Machine-learning estimates, not calculations

Within ML-predicted r2SCAN+rVV10, Pnma Ni2Ge(001) on Fm-3m NbC(100) is found to have a separation work of 2.99 J m⁻².

Ba(110) on Nb2O5(100) (B-type pentoxide structure) was studied in ML-predicted r2SCAN+rVV10 (remark: this method failed a lab check: a work of adhesion's change between two substrates), where its ideal work of separation (W<sub>sep</sub>) equals 1.7 J m⁻².

Ccce AuSn4(010) on Fm-3m NbN(100) was studied in ML-predicted r2SCAN+rVV10, where its separation work equals 1.08 J m⁻².

Pm-3m HoTl(110) on Fm-3m Na2Te(110) was studied in ML-predicted r2SCAN+rVV10 (remark: this method failed a lab check: work of separation), where its separation work equals 0.9 J m⁻².

Within ML-predicted r2SCAN+rVV10, InPO<sub>4</sub> (011) (Cmcm) on ZnGeN<sub>2</sub> (010) (Pna2<sub>1</sub>) is found to have a separation work of 1.32 J m⁻².

Within ML-predicted r2SCAN+rVV10, Al (111) (Fm-3m) on YB<sub>12</sub> (110) (Fm-3m) is found to have a separation work of 2.48 J m⁻².

P-62m Pd2Ge(10-10) on Fddd TiSi2(111) was studied in ML-predicted r2SCAN+rVV10, where its separation work equals 2.72 J m⁻².

C2/m NbSb2(20-1) on Fd-3m Bi2Ru2O7(100) was studied in ML-predicted r2SCAN+rVV10, where its separation work equals 1.32 J m⁻².

Within ML-predicted r2SCAN+rVV10, Pd(111) on MoSi2(101) (molybdenum disilicide structure) (remark: this method has passed no lab check, and failed one on pairs that react) is found to have an ideal work of separation (W<sub>sep</sub>) of 4.38 J m⁻².

Within ML-predicted r2SCAN+rVV10, Cr<sub>3</sub>Si (100) (Pm-3n) on Pd (100) (Fm-3m) is found to have a separation work of 4.64 J m⁻².

Within ML-predicted r2SCAN+rVV10, WTe<sub>2</sub> (001) (Pmn2<sub>1</sub>) on Rb<sub>2</sub>O (110) (Fm-3m) (remark: this method failed a lab check: work of separation) is found to have a separation work of 0.48 J m⁻².

Pm-3n V3Sn(100) on Fm-3m TbTe(100) was studied in ML-predicted r2SCAN+rVV10, where its separation work equals 1.64 J m⁻².

Within ML-predicted r2SCAN+rVV10, Pnma TiB(001) on P63/mmc Cd(0001) is found to have a separation work of 2.11 J m⁻².

Within ML-predicted r2SCAN+rVV10, Cu<sub>3</sub>Au (111)/Ti-terminated Ti<sub>2</sub>AlC (0001) (remark: this method has passed no lab check, and failed one on pairs that react) is found to have an ideal work of separation (W<sub>sep</sub>) of 4.12 J m⁻².

P63mc MoN(11-20) on Cmce Ga(001) was studied in ML-predicted r2SCAN+rVV10, where its separation work equals 2.31 J m⁻².

WSi<sub>2</sub> (001) (I4/mmm) on PtGe<sub>2</sub> (101) (Pnnm) was studied in ML-predicted r2SCAN+rVV10, where its separation work equals 2.76 J m⁻².

W (110) (Im-3m) on SrCuAs (10-10) (P6<sub>3</sub>/mmc) was studied in ML-predicted r2SCAN+rVV10 (remark: this method failed a lab check: work of separation), where its separation work equals 2.07 J m⁻².

Co(0001) on C(001) (diamond structure) was studied in ML-predicted r2SCAN+rVV10 (remark: this method failed its lab check), where its ideal work of separation (W<sub>sep</sub>) equals 3.61 J m⁻².

Within ML-predicted r2SCAN+rVV10, Cd (0001)/Sr-terminated SrSnO<sub>3</sub> (010) (remark: this method failed a lab check: a work of adhesion's change between two substrates) is found to have an ideal work of separation (W<sub>sep</sub>) of 0.68 J m⁻².

Ag (110) (Fm-3m) on Mg<sub>2</sub>GeO<sub>4</sub> (111) (Fd-3m) was studied in ML-predicted r2SCAN+rVV10 (remark: this method failed a lab check: work of separation), where its separation work equals 1.3 J m⁻².

Within ML-predicted r2SCAN+rVV10, YPd<sub>3</sub> (100) (Pm-3m) on LaPb<sub>3</sub> (110) (Pm-3m) is found to have a separation work of 2.48 J m⁻².

P212121 As2O5(100) on Pnnm FeAs2(101) was studied in ML-predicted r2SCAN+rVV10, where its separation work equals 1.78 J m⁻².

Nb<sub>3</sub>Pt (100) (Pm-3n) on MgIn<sub>2</sub>S<sub>4</sub> (100) (Fd-3m) was studied in ML-predicted r2SCAN+rVV10 (remark: this method failed a lab check: work of separation), where its separation work equals 3.09 J m⁻².

Within ML-predicted r2SCAN+rVV10, Pnnm CrB4(001) on Im-3m Li(110) is found to have a separation work of 2.54 J m⁻².